- LaAg₂Ga in No. 63: ML-r2SCAN meta-GGA formation energy per atom -0.37 eV/atom
- Fe₅Ga₄ in No. 12: ML-r2SCAN meta-GGA B0 134 GPa
- SrMnWO6 in F-43m: ML-r2SCAN+U me* 0.80 mₑ
- MgTaPd₆ in No. 123, neutral vacant Mg site (Va_Mg), Mg-rich conditions: ML-r2SCAN meta-GGA ΔEf 3.15 eV
- NiWSiO₆ in No. 111, 300 K: ML-r2SCAN+U isotopically pure lattice thermal conductivity 11.3 W/m·K
- a-SiO₂/(Mo,Pr)Ox/a-HfO₂ (Mo:Pr = 50:50 in the interlayer): ML-r2SCAN meta-GGA (remark: a learned potential made the glass; this method failed a lab check; the HfO2 is largely crystalline) Vt shift -0.401 V
- RhCu₂Zn₅ in No. 139: ML-r2SCAN meta-GGA bare plasma frequency ωpl 6.40 eV
- junction between La₀.₅Y₀.₅Al₀.₅Sc₀.₅O₃ and KNbO₃ on a (001) BiAl₀.₇₅Sc₀.₂₅O₃ substrate: an ML model of a dielectric-dependent hybrid + spin-orbit coupling (remark: this method failed a lab check) valence band offset ΔEv (positive if lower in the second layer) -0.02 eV
- Y3FeAlTe7 in P63: ML-r2SCAN meta-GGA αV/3 at 300 K 13.8 ppm/°C
- ZnCoSeO6 in P-1: ML-r2SCAN+U (remark: without LO-TO splitting) highest-frequency Γ mode without LO–TO splitting 764 cm^-1
- SiHfOxNy glass (Si:Hf = 90:10, O:N = 50:50): ML-r2SCAN with HSE06's shift (remark: a learned potential made the glass; this method failed a lab check) estimated Tauc gap 4.27 eV
- Ga in No. 225, dilute Sn dopant: ML-r2SCAN meta-GGA enthalpy of dissolution of the solute from its elemental form 0.76 eV
- (103)-oriented RbKCdF₄ surface in No. 107: ML-r2SCAN meta-GGA surface formation energy 0.40 J/m2
- CrPb₂Ir₃O₁₀ in No. 8: ML-HSEsol estimated E_gap 0.00 eV
- Cs3AlBi2 in Fm-3m: ML-r2SCAN+rVV10 estimated E_gap 0.76 eV
- Zr₃Os₃GeP₂ in No. 189: ML-r2SCAN meta-GGA shear modulus 115 GPa